Output of a DFT surrogate for possibly hypothetical materials (not first-principles results)

| Crystal | Space group | System | Theory | Remark | Result |
|---|---|---|---|---|---|
| LaMgPd4Ga2 | R-3m | - | ML-r²SCAN | - | R(550 nm) 59.2 % |
| V4Rh3Ir2 | C2/m | - | ML-r²SCAN | - | lowest Drude plasma frequency 2.62 eV |
| RbNbH2Br7Cl | P-1 | - | ML-r²SCAN+rVV10 | - | energy offset between the first and second valence bands 0.015 eV |
| LiCuCdGeS4 | I-4 | P on Ge's site, in the growth that favours it most | ML-r²SCAN+rVV10 with HSE06 band edges | further charges may be stable | energy of formation for net charge +1 with the electron chemical potential at the VBM -0.28 eV |